To the reader: each result here is what a machine-learned model estimates the named functional would give, not a calculation or measurement. Some random noise has been added.

For C at a site normally held by Si sitting between the NbCr2 film and the Si(111) surface (remark: an idealized interface), the ML-r2SCAN best-site segregation energy (interface minus semiconductor interior) is about -0.67 eV.
At the ML-r2SCAN level, the interface segregation energy for the H_i defect at the buried interface of LaGe-covered Si(111) (remark: an idealized interface) is about -1.6 eV.
Within ML-r2SCAN, the segregation energy (energy change on moving the dopant from inside the semiconductor to its most stable interface site) for an interstitial Cl atom located at the Si(110)/CaGe boundary (remark: an idealized interface) comes to about -4.70 eV.
Checked the ML-r2SCAN+rVV10 relaxed interfacial work of separation for the Ag(001)/HfO2(210) (polar orthorhombic hafnia structure) interface with 3.5 atoms of O per square nanometre (remark: this method failed a lab check: a work of adhesion's change between two substrates) and got about 1.5 J/m².
When a film of Au(001) on NiSi(011) (MnP structure) with H at 0.42 monolayer coverage at the interface (remark: this method has passed no lab check, and failed one on pairs that react) is treated with ML-r2SCAN+rVV10, the relaxed work of separation (cost per unit area of detaching the film, with the impurity on the more favourable face) is 1.88 J/m².
Our ML-HSE06 estimate of the pair stabilization energy (energy saved by combining two neutral defects into a neutral complex) for Hf at an interstitial site paired with the Na interstitial at nearest-neighbour distance in germanium is 0.7 eV.
Within ML-r2SCAN, the work of adhesion (energy per area to part the interface into relaxed surfaces, leaving the impurity where the energy is lower) for Sn(100)/Mo-ended CuAl2-type Mo2B(001) with an amount of Ti equivalent to 3/4 ML between film and substrate (remark: not checked against measurements) comes to about 2.54 J/m².
According to ML-HSE06, the trapping energy (energy released when the neutral cluster binds one more neutral interstitial) for a single B interstitial bound to a vacancy with four Sn on neighbouring lattice sites in silicon equals 4.81 eV.
This section concerns ZrO2 (P21/c) with W at an interstitial site sitting right next to an extra Ru atom between lattice sites (remark: all defects neutral), whose binding energy in ML-HSE06 is 0.6 eV.
The ML-HSE06 data give the total binding energy (energy released on assembling the neutral cluster from isolated neutral defects) for a vacant site bordered by two Se and two Bi in substitutional positions in Si as 9.1 eV.
For Mn at an interstitial site in the first coordination shell of one Ti atom in an interstitial position in hafnon, HfSiO4 (remark: all defects neutral), the pair binding energy expected from ML-HSE06 is 0.8 eV.
Applied to the Re(0001)/MoSi2(001) (molybdenum disilicide structure) interface with F at an areal density of 4.2 nm^-2 (remark: this method has passed no lab check, and failed one on pairs that react), ML-r2SCAN+rVV10 gives the work of adhesion (energy per area to part the interface into relaxed surfaces, leaving the impurity where the energy is lower) as about 2.1 J/m².
The predicted defect-pair binding energy (all species neutral, positive for attraction) for an interstitial vanadium atom paired with B occupying one In site at nearest-neighbour distance in InGaAs2 (P-4m2), using ML-HSE06, is about 0.58 eV.
The ML-r2SCAN functional places the relaxed adhesion energy (work per area to split the interface, minimized over which surface keeps the impurity) for the Cr(110)/rock salt-type MgO(110) stack with Cl at an areal density of 10.7 nm^-2 between the layers (remark: not checked against measurements) at 0.2 J/m2.
System: a substitutional Sn atom at the Si(110) face beneath a layer of GdSi (remark: an idealized interface); functional: ML-r2SCAN; bulk-to-interface segregation energy: about -1.0 eV.
Q: What is the ML-r2SCAN+rVV10 relaxed film-substrate work of separation for Re(0001) on MgWO4(-111) (wolframite structure) with a sheet density of 1.1e15 B atoms per cm² trapped beneath the film (remark: this method failed a lab check: a work of adhesion's change between two substrates)? A: 1.39 J/m².
Turning to the Na_i defect and one Ni atom in an interstitial position on neighbouring sites in rock-salt MgO, the ML-HSE06 pair binding energy (neutral charge states, negative if unbound) amounts to 2.33 eV.
